* Hf3Zr3GaSb2 (P-62m): ML-r2SCAN meta-GGA interband contribution to ε<sub>2</sub> at 5 eV 9.7
* Pd<sub>2</sub>CuScY<sub>4</sub> (P3m1): ML-r2SCAN meta-GGA interband contribution to ε<sub>2</sub> at 5 eV 6.74
* RuMg<sub>11</sub>Y (C2/m): ML-r2SCAN meta-GGA interband contribution to ε<sub>2</sub> at 5 eV 2.51
* Rh<sub>7</sub>Tb<sub>4</sub>As<sub>6</sub> (Im-3m): ML-r2SCAN meta-GGA interband contribution to ε<sub>2</sub> at 5 eV 9.1